Task: estimate the ML-r²SCAN+U+rVV10 result for CrMn₂O₆ (Pba2, orthorhombic).
Answer: separation between the lowest conduction band and the next one of the same spin 0.05 eV

Q: What does ML-r²SCAN+U give for Ca2Cu2O7 (Imma)?
A: The vibrational contribution to the free energy at 1000 K is -218 meV per atom.

Q: What does ML-r²SCAN give for HfNb₂C₃ (P3̄m1, trigonal)?
A: The vibrational contribution to the free energy at 298 K is 46 meV per atom.

Q: What does ML-HSE give for Fe₇BAs₈Se₈ (P2₁/c, monoclinic)?
A: The estimated band gap in the presence of spin-orbit coupling is 0.60 eV.

Task: estimate the ML-r²SCAN+U and HSE06 result for SrAg₂SnRu₂O₈ (C2/c, monoclinic).
Answer: frequency of the most intense IR-active phonon 522 cm⁻¹

Q: What does ML-HSE give for AgCd₂AlS₄ (Pmn2₁, orthorhombic)?
A: The estimated smallest direct gap is 2.65 eV.

Task: estimate the ML-r²SCAN and r²SCAN+rVV10 result for InGeSe₃ (P3̄1m, trigonal).
Answer: n_max − n_min 0.598

Task: estimate the ML-r²SCAN result for Mn2Pd3Pb (P4/nmm).
Answer: reflectance at 650 nm 59.7 %